Output of a DFT surrogate for possibly hypothetical materials (not calculations):

We ran ML-r2SCAN on the Ti$_5$Fe$_3$ (0001) surface (space group R$\bar{3}$m, No. 166) and found that its r2SCAN E$_{ad}$(HCOO) is -3.84 eV. We ran an ML model of the study of adsorption in HSE06+D4 (starting from r²SCAN's structures) on the Mg$_2$GaFeO$_6$ (1$\bar{1}$0) surface (space group P$\bar{1}$, No. 2) and found that its ΔE$_{ads}$(OH) at the HSE06-D4 level is 0.81 eV. When the ScO$_3$ (111) surface (space group Pm$\bar{3}$m, No. 221) is calculated with ML-r2SCAN, the r2SCAN E$_{ad}$(CH$_3$) is -0.18 eV. When the (021) surface of Mg2HfIr3 (space group Cmmm) is calculated with ML-RPBE, the ΔE_N (RPBE) is -0.52 eV.